Calculated results with some random noise added

- 2H-molybdenum disulphide (space group No. 194), carbon–chlorine complex (C<sub>S</sub>–Cl<sub>S</sub>): approximate HSE06 pair binding energy for p-type limit, E<sub>F</sub> = E<sub>v</sub> (positive = bound) 0.12 eV
- 4H-silicon carbide, chlorine–nitrogen complex (Cl<sub>C</sub>–N<sub>C</sub>): approximate HSE06 (+1/0) CTL above the VBM 2.85 eV
- HZO (space group No. 7), aluminum–silicon complex (Al<sub>Zr</sub>–Si<sub>Hf</sub>), an ordered alloy: approximate HSE06 (0/−1) CTL above the VBM 1.16 eV
- silicon, arsenic–germanium complex (As<sub>Si</sub>–Ge<sub>Si</sub>): approximate HSE06 pair binding energy for neutral defects (positive = bound) 0.29 eV
- alpha-quartz silica (space group No. 154), hafnium–sulfur complex (Hf<sub>Si</sub>–S<sub>O</sub>): approximate HSE06 pair binding energy for neutral defects (positive = bound) -0.28 eV
- zircon-type hafnium silicate, titanium–vacancy complex (Ti<sub>Hf</sub>–V<sub>Hf</sub>): approximate HSE06 (remark: Ti_Hf–v_Hf(-4) may not be converged; Ti_Hf–v_Hf(-5) may not be converged) (−4/−5) CTL above the VBM 5.12 eV
- gallium nitride, chromium hopping between interstitial positions, triply positive, unpaired electrons: 3: approximate HSE06 migration barrier in the (0 0 1) plane 1.84 eV
- α-Al2O3 (space group R-3c), C on O's site: approximate HSE06 (remark: C_O(+6) may not be converged; C_O(+4) may not be converged) (+6/+4) CTL above the VBM 1.43 eV
- SnO2 (space group P42/mnm), Si migration by the interstitial mechanism, rutile, charge +4: approximate HSE06 (remark: In r2SCAN a form with the displaced host atom further from the guest, or the host further rearranged, lies up to 0.2 eV below the lowest compact form) migration barrier E<sub>m</sub> in the [0 0 1] direction 0.59 eV
- silver, diffusion of silver-site palladium via silver vacancies: approximate r2SCAN migration energy (E<sub>m</sub>) for three-dimensional transport 0.74 eV
- zinc oxide, nitrogen–vacancy complex (N<sub>O</sub>–V<sub>O</sub>): approximate HSE06 (+2/+1) CTL above the VBM 1.16 eV
- C-type scandia, zirconium–zirconium complex (Zr<sub>Sc</sub>–Zr<sub>Sc</sub>): approximate HSE06 pair binding energy for Zr<sub>Sc</sub> (q = -1) + Zr<sub>Sc</sub> (q = 0) → (Zr<sub>Sc</sub>–Zr<sub>Sc</sub>) (q = -1) (positive = bound) 0.28 eV
- SiGe (space group F-43m), H migration by the interstitial mechanism, ordered zinc-blende, charge +1: approximate r2SCAN migration energy (E<sub>m</sub>) for three-dimensional transport 0.39 eV
- indium phosphide, cadmium–silicon complex (Cd<sub>In</sub>–Si<sub>In</sub>): approximate HSE06 pair binding energy for Cd<sub>In</sub> (q = -1) + Si<sub>In</sub> (q = +1) → (Cd<sub>In</sub>–Si<sub>In</sub>) (q = 0) (positive = bound) 0.38 eV
- beta-silicon nitride, aluminum–magnesium complex (Al<sub>Si</sub>–Mg<sub>Si</sub>): approximate HSE06 (remark: the host may rearrange around Al_Si–Mg_Si(+1)) (+1/0) CTL above the VBM 0.11 eV
- baddeleyite-type hafnia, niobium–oxygen complex (Nb<sub>Hf</sub>–O<sub>i</sub>): approximate HSE06 pair binding energy for Nb<sub>Hf</sub> (q = +1) + O<sub>i</sub> (q = +1) → (Nb<sub>Hf</sub>–O<sub>i</sub>) (q = +2) (positive = bound) -0.33 eV